Estimates, from a fitted model

For each compound: ML-estimated electron affinity χ [electron volts]; ML-estimated static dielectric constant; ML-estimated mean atomic volume [Å³]; ML-estimated band gap [electron volts]
Li3BrCl2 0.9 12 18.5 8.0
Co2C3N4H5SI2 3.9 5.4 15.6 2.7
KSrAs 1.7 12 34 1.0
Sb2SiPbSe6 4.2 47 27 1.2
PF3 [No. 14] 1.9 5.1 17.2 7.7
SbH14C9Se4N4 3.6 5.6 12.6 2.1
ordered KIn0.5Al0.5S2 2.6 9 26 3.5
RbCl0.94F0.06 0.42 5.0 35 8.3
Rb6Sc4S9 1.7 12 27 2.7
Sr5PN5 1.4 15 18.9 1.2
Ag2BaS4Si 3.5 11 23 2.4
CsBaGaTe3 2.3 9 41 1.9
Cs4IBr3 0.57 6.5 42 6.5
Ni0.536Cu0.134S2 4.7 10 18.3 0.8
Li2NaAg3C6N6 3.0 5.4 17.0 3.8
RbSn0.9Pb0.1Cl3 2.9 18 32 2.9
Fe0.01Ga0.99As 4.4 13 23 1.4
Se0.8Te0.2 4.5 15 28 1.4
Zn1.41Sn0.59N2 4.3 12 12.6 1.4
CrSb2C5Cl4O15 4.6 5.3 15.6 2.8
Sr3Y4Te3S6 2.9 13 28 2.5
Mg0.85Mn0.15F2 2.2 5.7 11.3 8.9
CH5N2SnCl3 3.4 7.1 15.4 3.4
ErZn3SbP2 3.8 20 21 0.45
CsCdTi3S3N3 [No. 14] 3.0 18 19.0 1.6
Pb0.2Ba0.8WO4 2.6 14 15.4 3.9
CsAg4Se3 3.5 14 25 0.9
Cs2CdAs5AgC5O5 2.7 7.2 22 2.5
CsMn 1.8 9 44 2.2
BaCu2Ge0.99Si0.01Se4 [P31] 3.6 12 25 2.0
CaCu2SnS4 [P31] 3.7 10 22 1.9
BaAg2SiTe4 3.9 13 31 1.3